# Properties predicted by machine learning

With ML-r2SCAN, we obtain for Hf$_5$Co$_4$Zn (No. 123) a Fermi-surface rms average of v$_F$ of 3.70 ×10⁵ m/s. With ML-r2SCAN, we obtain for Rh$_5$PtBi (No. 187) a Fermi-surface rms average of v$_F$ of 2.99 ×10⁵ m/s. With ML-r2SCAN, we obtain for La$_6$RuSc$_2$ (No. 38) a Fermi-surface rms average of v$_F$ of 2.00 ×10⁵ m/s. With ML-r2SCAN, we obtain for Y$_{15}$Mg$_5$Sn$_6$Ge$_4$ (No. 2) a Fermi-surface rms average of v$_F$ of 2.10 ×10⁵ m/s. With ML-r2SCAN+rVV10, we obtain for Ir$_3$S$_8$ (No. 148) a Fermi-surface rms average of v$_F$ of 2.79 ×10⁵ m/s. With ML-r2SCAN+rVV10, we obtain for LiNp2V2Se9S4 (Amm2) a Fermi-surface rms average of v$_F$ of 3.06 ×10⁵ m/s. Calculations on Ga$_3$Au$_8$In (No. 10) with ML-r2SCAN yield a Fermi-surface rms average of v$_F$ of 9.6 ×10⁵ m/s. With ML-r2SCAN, we obtain for V12NiAl3 (Pmmm) a Fermi-surface rms average of v$_F$ of 1.47 ×10⁵ m/s.